Compound	Method	Remark	Work of separation [J/m2]
Cu (001)/V2C (111) interface	ML-r2SCAN+rVV10	this method failed a lab check	3.3
Ru (0001)/V-terminated VB2 (0001) interface	ML-r2SCAN+rVV10	this method failed a lab check	6.1
Fe(110) on TaSi2(11−21) (C40 structure)	ML-r2SCAN+rVV10	this method failed a lab check	4.2
Cr (110)/Ta2B (101) interface	ML-r2SCAN+rVV10	this method failed a lab check	4.4
Os(0001) on K-ended KMgF3(001) (cubic perovskite structure)	ML-r2SCAN+rVV10	this method failed a lab check	0.3
Pd (001)/RuB2 (110) interface	ML-r2SCAN+rVV10	this method failed a lab check	4.2
Al (111)/IrO2 (110) interface	ML-r2SCAN+rVV10	this method failed a lab check	3.7
Fe(110) on TiSi2(001) (C49 structure)	ML-r2SCAN+rVV10	this method failed a lab check	4.0